Learned estimates of DFT results (not simulated directly).

ML-DFT-r2SCAN predicts that IrTa2N3 (space group P-3m1) has a room-temperature resistivity of 43.8 uOhm cm. ML-DFT-r2SCAN gives Sc4Ni13C4 (space group Cmmm, no. 65) a room-temperature resistivity of 52 uOhm cm. ML-DFT-r2SCAN predicts that TiV3H2 (space group I4/mmm) has a room-temperature resistivity of 34.0 uOhm cm. ML-PBEsol+SOC gives Sr2InIr4PtN3 (space group Pmmm, no. 47) a room-temperature resistivity of 16.2 uOhm cm. ML-DFT-r2SCAN predicts that Pd2As (space group I4/mmm, no. 139) has a room-temperature resistivity of 22.1 uOhm cm. ML-DFT-r2SCAN gives Ba7YIn8Ga8 (space group R-3, no. 148) a room-temperature resistivity of 138 uOhm cm. ML-PBEsol+SOC predicts that LaRhHg (space group P-62m, no. 189) has a room-temperature resistivity of 78 uOhm cm. ML-PBEsol+SOC gives Pt5GeSb (space group P4/mmm, no. 123) a room-temperature resistivity of 41.3 uOhm cm. ML-PBEsol+SOC gives LaPd2ZnGa (space group I4mm) a room-temperature resistivity of 30.0 uOhm cm. ML-DFT-r2SCAN gives MnFeCo4 (space group Cmmm) a room-temperature resistivity of 7.9 uOhm cm. ML-DFT-r2SCAN predicts that Nb2VB6 (space group P6/mmm, no. 191) has a room-temperature resistivity of 12.1 uOhm cm. ML-DFT-PBEsol gives LuNi4Pb7Au8 (space group Cm, no. 8) a room-temperature resistivity of 37.5 uOhm cm.